Estimated by a model fitted to DFT

Pm-3m HoHg(100) on R-3m GaGeTe(0001); ML-predicted r2SCAN+rVV10 (remark: this method failed a lab check: work of separation); interfacial work of separation: 1.65 J m⁻²